Q: What does ML-RPBE give for a (100) slab of ZrTi4Ru [C2/m, no. 12]?
A: The hydrogen adsorption energy calculated with the RPBE functional is -0.96 eV.

Task: estimate the ML model of the study of adsorption in HSE06 (starting from r²SCAN's structures) result for a (10-14) slab of ordered Sr0.8Ca0.2O [R-3m, no. 166].
Answer: OH adsorption energy (HSE06) 1.38 eV

Task: estimate the ML model of the study of adsorption in HSE06+D4 (starting from r²SCAN+rVV10's structures) result for a (150) slab of Ga2Te3 [Cmcm, no. 63].
Answer: energy of adsorption of CO from the D4-corrected HSE06 hybrid functional -0.33 eV

Task: estimate the ML-RPBE result for a (11-23) slab of Nb3C2P [P63/mmc, no. 194].
Answer: hydrogen adsorption energy calculated with the RPBE functional -0.48 eV

Q: What does ML-RPBE give for a (100) slab of Ni3CuC [Pm-3m, no. 221]?
A: The nitrogen adsorption energy calculated with the RPBE functional is -0.34 eV.

Task: estimate the ML-r2SCAN meta-GGA result for the (021) surface of Ca4Pt [Cmce].
Answer: adsorption energy of NH3 calculated with the r²SCAN functional -0.78 eV

Task: estimate the ML model of the study of adsorption in HSE06+D4 (starting from r²SCAN's structures) result for a (103) slab of BiCdO2Br [I4mm, no. 107].
Answer: adsorption energy ΔE_H calculated with HSE06+D4 0.18 eV

Task: estimate the ML-RPBE result for a (11-20) slab of MoPt3Sb12 [R-3, no. 148].
Answer: nitrogen adsorption energy calculated with the RPBE functional 0.87 eV